Surrogate-model predictions (not simulated directly).

Compound, Space group, System, Method, Remark, Result
zinc gallium telluride, #82, Al_Zn, ML-hybrid DFT (HSE06), further charges may be stable, E(+/0) - E_VBM 1.8 eV
HfZr12Ti2C15, R-3m, -, ML-DFT (r2SCAN), -, estimated VBM–CBM gap 0.0 eV
CdSb2 (011), #52, -, ML-DFT (r2SCAN), -, IP 4.6 eV
amorphous Fe56B22Co13Ti9, -, -, ML-DFT (r2SCAN), a learned potential made the glass, formation energy relative to the pure elements 0.0 eV/atom
Se2YZn9, #166, -, ML-DFT (r2SCAN), -, Drude plasma energy ħΩ_p 4.2 eV
scheelite-structured BaWO4(001) with a Sb(0001) overlayer, -, -, ML-r²SCAN+rVV10, this method failed a lab check, interfacial work of separation 0.3 J m-2
MgZrInB3, #166, -, ML-DFT (r2SCAN), -, Drude plasma energy ħΩ_p 4.6 eV
amorphous La70Al16Zr14 oxide, -, -, ML-r²SCAN+rVV10, a learned potential made the glass, formation energy relative to the pure elements -3.6 eV/atom
Zr3ON, #148, -, ML-DFT (r2SCAN), -, estimated VBM–CBM gap 0.0 eV
interface of InGaSb (56.25% In) with AlAsSb (62.5% Sb) (substrate: InSb(001)), -, -, ML-HSE06 with spin–orbit coupling, this method failed a lab check, valence band discontinuity ΔEv (positive if higher in In0.5625Ga0.4375Sb) 0.3 eV
amorphous Ge47W40Ti9Bi4 oxide, -, -, ML-r²SCAN+rVV10, a learned potential made the glass, formation energy relative to the pure elements -2.0 eV/atom
Ti3Zn2O8, #25, -, ML-DFT (r2SCAN), without LO-TO splitting, highest phonon wavenumber at q = 0 (without LO–TO splitting) 752 cm^-1
GaAu(RuO3)2, #2, -, ML-hybrid DFT (HSE06), -, ΔEf -1.0 eV/atom
W0.58Fe0.32B0.1 metallic glass, -, -, ML-DFT (r2SCAN), a learned potential made the glass; the modulus is about 15% above a fully relaxed glass's, E 206 GPa
calcium monosulfide (10-13), #194, -, ML-r²SCAN+rVV10, -, surface energy γ 1.0 J m-2
Li2UPuN4 (112), #119, -, ML-DFT (r2SCAN), -, surface energy γ 1.1 J m-2